Estimates for ideal, clean interfaces

Formula & Theory & Remark & Work of separation [J/m²] \\
\hline
AgMg(110)/In₂O₃(112̄0) (corundum structure) & ML-estimated r2SCAN+rVV10 & this method failed a lab check: a work of adhesion's change between two substrates & 1.75 \\
R-3m PdCoO2(0001) on P6422 TaSi2(0001) & ML-estimated r2SCAN+rVV10 & - & 5.75 \\
hexagonal NbN(101̄0)/cubic SnTe(100) & ML-estimated r2SCAN+rVV10 & this method failed a lab check: work of separation & 0.55 \\
cubic Fe₃O₄(111)/hexagonal Hf(101̄1) & ML-estimated r2SCAN+rVV10 & - & 3.37 \\
Pt3Sn(111) on OsB2(210) (ruthenium diboride structure) & ML-estimated r2SCAN+rVV10 & this method has passed no lab check, and failed one on pairs that react & 3.06 \\
tetragonal Ba₂Nb₅O₉(001)/cubic LaSb(100) & ML-estimated r2SCAN+rVV10 & - & 0.81 \\
tetragonal V₈N(100)/trigonal ZrTe₂(0001) & ML-estimated r2SCAN+rVV10 & - & 1.89 \\
Pnma SrSnO3(010) on Fm-3m LiF(100) & ML-estimated r2SCAN+rVV10 & - & 1.11 \\
tetragonal FeGa₃(001)/zinc-blende ZnTe(100) & ML-estimated r2SCAN+rVV10 & - & 1.34 \\
P4/mbm Nb3Si2(110) on Pnma LaScO3(100) & ML-estimated r2SCAN+rVV10 & this method failed a lab check: work of separation & 2.08 \\
tetragonal TaAs(001)/cubic Ta₃Al₂C(100) & ML-estimated r2SCAN+rVV10 & - & 4.41 \\
La(001) on TiO2-ended BaTiO3(001) (cubic perovskite structure) & ML-estimated r2SCAN+rVV10 & this method failed a lab check: a work of adhesion's change between two substrates & 2.54 \\
hexagonal WC(101̄0)/trigonal MgBe₂N₂(0001) & ML-estimated r2SCAN+rVV10 & this method failed a lab check: work of separation & 0.76 \\
Heusler Co₂FeSi(111)/bcc Na(111) & ML-estimated r2SCAN+rVV10 & - & 1.62 \\
cubic TiC(100)/orthorhombic Zr₃AlN(021) & ML-estimated r2SCAN+rVV10 & - & 3.39 \\
rhombohedral YOF(0001)/tetragonal TeO₂(110) & ML-estimated r2SCAN+rVV10 & - & 0.48 \\
tetragonal Ta₂Ni(110)/orthorhombic RuP₂(010) & ML-estimated r2SCAN+rVV10 & this method failed a lab check: work of separation & 4.69 \\
cubic TiC(100)/cubic CdS(100) & ML-estimated r2SCAN+rVV10 & this method failed a lab check: work of separation & 0.78 \\
pyrite-type PdSb₂(111)/orthorhombic PbBr₂(001) & ML-estimated r2SCAN+rVV10 & this method failed a lab check: work of separation & 0.82 \\
hexagonal PtSn(101̄0)/tetragonal Mo₅Ge₃(110) & ML-estimated r2SCAN+rVV10 & - & 2.42 \\
CsCl-type NdZn(100)/rock-salt LaBi(100) & ML-estimated r2SCAN+rVV10 & - & 1.48 \\
cubic SrMg(110)/tetragonal MgF₂(100) & ML-estimated r2SCAN+rVV10 & this method failed a lab check: work of separation & 0.56 \\
tetragonal Sn(110)/cubic Ge(100) & ML-estimated r2SCAN+rVV10 & this method failed a lab check: work of separation & 1.42 \\
monoclinic Nb₆C₅(111̄)/hexagonal Ru(101̄1) & ML-estimated r2SCAN+rVV10 & - & 4.36 \\
kagome CoSn(101̄0)/trigonal Sb₂Te(0001) & ML-estimated r2SCAN+rVV10 & - & 1.22 \\
anti-bixbyite Mg₃P₂(110)/half-Heusler TaRuSb(110) & ML-estimated r2SCAN+rVV10 & - & 2.13 \\
pyrite-type CuS₂(110)/bcc Na(110) & ML-estimated r2SCAN+rVV10 & - & 1.79 \\
P-4m2 InGaAs2(100) [zincblende (110)] on R-3m Ba2NF(10-14) & ML-estimated r2SCAN+rVV10 & - & 0.9 \\
Li(110)/TiC(001) (rock salt structure) & ML-estimated r2SCAN+rVV10 & this method has passed no lab check, and failed one on pairs that react & 1.78 \\
hexagonal Y₅Ge₃(0001)/bcc Li(111) & ML-estimated r2SCAN+rVV10 & - & 1.51 \\
cubic ZnSe(110)/spinel ZnAl₂S₄(110) & ML-estimated r2SCAN+rVV10 & - & 0.47 \\
tetragonal PaAs₂(001)/hexagonal InGaO₃(0001) & ML-estimated r2SCAN+rVV10 & this method failed a lab check: work of separation & 1.85 \\